ML estimates for known or invented materials (not simulated directly).

| Compound | Functional | Unrelaxed work of adhesion [J m⁻²] |
|---|---|---|
| 1L-phosphorene contacted by Ru(11-20) | ML-r²SCAN+rVV10 | 6.1 |